Neural-network predictions (not first-principles results):

Formula; Symmetry; Theory; Ionic contribution to the dielectric constant
Co3CrO6; R-3; ML-r2SCAN+U and HSE06; 5
LaSi2F11; Ibam, #72; ML-DFT (r2SCAN); 3.4
SF4; P212121; ML-r2SCAN and r2SCAN+rVV10; 2.2
LiMg2AlO4; P-1, #2; ML-DFT (r2SCAN); 6
BaV3AgPtO11; P2_1/c, #14; ML-DFT (r2SCAN); 7
Sr4Ga2HfWO12; Cmcm, #63; ML-r2SCAN and HSE06; 26
RbYS2; R-3m, #166; ML-DFT (r2SCAN); 6
MgPtF6; P-31c, #163; ML-DFT (r2SCAN); 2.1